Estimates, from a fitted model

Table 1. Selected properties of Hf1 La1 Pd1 Ta1 Zr1. ML-estimated Debye θ: 180 K